Estimated by a model fitted to DFT

formula, method, remark, result
CoPt (100) (P4/mmm) on top of Pd₄S (110) (P4̄2₁c), ML-predicted r2SCAN+rVV10, -, work of separation (WoS) 4.02 J/m2
ScAl₃ (100) (Pm3̄m) on top of CdGeAs₂ (100) (I4̄2d), ML-predicted r2SCAN+rVV10, this method failed a lab check: work of separation, work of separation (WoS) 1.57 J/m2
HfRu (110) (Pm3̄m) on top of Nb₂AlC (0001) (P6₃/mmc), ML-predicted r2SCAN+rVV10, -, work of separation (WoS) 4.71 J/m2
Ru (101̄1) (P6₃/mmc) on top of Rh (110) (Fm3̄m), ML-predicted r2SCAN+rVV10, -, work of separation (WoS) 4.91 J/m2
TiAl₃ (101) (I4/mmm) on top of KI (110) (Fm3̄m), ML-predicted r2SCAN+rVV10, this method failed a lab check: work of separation, work of separation (WoS) 0.47 J/m2
Y₂C (0001) (R3̄m) on top of Mo₂C (010) (Pbcn), ML-predicted r2SCAN+rVV10, -, work of separation (WoS) 3.14 J/m2
TiIr₃ (110) (Pm3̄m) on top of LiBr (110) (Fm3̄m), ML-predicted r2SCAN+rVV10, this method failed a lab check: work of separation, work of separation (WoS) 1.09 J/m2
Ni (111) (Fm3̄m) on top of Co (101̄1) (P6₃/mmc), ML-predicted r2SCAN+rVV10, -, work of separation (WoS) 4.26 J/m2
Hf₂Ge (211) (I4/mcm) on top of BaAu₂P₄ (001) (Fddd), ML-predicted r2SCAN+rVV10, this method failed a lab check: work of separation, work of separation (WoS) 2.85 J/m2
PrHg (110) (Pm3̄m) on top of PrAlO₃ (101̄4) (R3̄c), ML-predicted r2SCAN+rVV10, this method failed a lab check: work of separation, work of separation (WoS) 1.34 J/m2
NbP (103) (I4₁md) on top of TaC (100) (Fm3̄m), ML-predicted r2SCAN+rVV10, -, work of separation (WoS) 1.59 J/m2
Pmmn CuTe(001) on P-421c Pd4S(100), ML-predicted r2SCAN+rVV10, -, work of separation (WoS) 1.45 J/m2
P63/mmc Re(0001) on R-3m Ba2PCl(0001), ML-predicted r2SCAN+rVV10, this method failed a lab check: work of separation, work of separation (WoS) 0.69 J/m2
R-3m MoB2(01-12) on Pm-3m TbZn(110), ML-predicted r2SCAN+rVV10, -, work of separation (WoS) 3.13 J/m2
GaAs (100) (F4̄3m) on top of Mg₃Sb₂ (0001) (P3̄m1), ML-predicted r2SCAN+rVV10, -, work of separation (WoS) 1.13 J/m2
P6/mmm AlB2(10-11) on Fm-3m ThGe(100), ML-predicted r2SCAN+rVV10, -, work of separation (WoS) 2.27 J/m2
Sr₂NBr (101̄4) (R3̄m) on top of CsPbBr₃ (110) (Pm3̄m), ML-predicted r2SCAN+rVV10, -, work of separation (WoS) 0.5 J/m2
TiAlN₂ (001) (P4/mmm) [rock salt (100)] on top of ThNi₂ (0001) (P6/mmm), ML-predicted r2SCAN+rVV10, -, work of separation (WoS) 3.49 J/m2
Pnnm OsSb2(110) on P42/mnm NiF2(110), ML-predicted r2SCAN+rVV10, -, work of separation (WoS) 0.63 J/m2
Fd-3m ZrMo2(100) on Pm-3m K3OI(100), ML-predicted r2SCAN+rVV10, this method failed a lab check: work of separation, work of separation (WoS) 2.36 J/m2
Ni₃B (010) (Pnma) on top of PdGe (101) (Pnma), ML-predicted r2SCAN+rVV10, -, work of separation (WoS) 3.88 J/m2
SrN₂O₆ (110) (Pa3̄) on top of CeO₂ (110) (Fm3̄m), ML-predicted r2SCAN+rVV10, -, work of separation (WoS) 0.64 J/m2
Pm-3m YPt3(110) on I4/mcm Mo5Si3(110), ML-predicted r2SCAN+rVV10, -, work of separation (WoS) 4.43 J/m2
Ba(110) on YVO4(110) (zircon structure), ML-predicted r2SCAN+rVV10, this method failed a lab check: a work of adhesion's change between two substrates, interfacial cleavage energy 1.09 J/m2
P4/mmm FePt(001) on P-43m Cu3VSe4(110), ML-predicted r2SCAN+rVV10, this method failed a lab check: work of separation, work of separation (WoS) 2.32 J/m2
film of Ir (001) on BaO-ended cubic perovskite-type BaTiO₃ (001), ML-predicted r2SCAN+rVV10, this method failed a lab check: a work of adhesion's change between two substrates, interfacial cleavage energy 1.05 J/m2
HfS₂ (0001) (P3̄m1) on top of Li₂AgSb (110) (F4̄3m), ML-predicted r2SCAN+rVV10, -, work of separation (WoS) 0.62 J/m2
P6/mmm LaCu2(0001) on P42/n Ag4SiO4(101), ML-predicted r2SCAN+rVV10, this method failed a lab check: work of separation, work of separation (WoS) 3.74 J/m2
P4/nmm LaOBr(001) on Imma Zn2SnO4(001) [spinel (100)], ML-predicted r2SCAN+rVV10, -, work of separation (WoS) 0.33 J/m2
Pd₂B (101) (Pnnm) on top of WC (101̄1) (P6̄m2), ML-predicted r2SCAN+rVV10, -, work of separation (WoS) 3.68 J/m2
I4/mcm CoSn2(100) on Fm-3m Rb2Se(111), ML-predicted r2SCAN+rVV10, this method failed a lab check: work of separation, work of separation (WoS) 0.47 J/m2
Ca₂Al₂O₅ (010) (Ima2) on top of PrAlO₃ (101̄4) (R3̄c), ML-predicted r2SCAN+rVV10, -, work of separation (WoS) 2.69 J/m2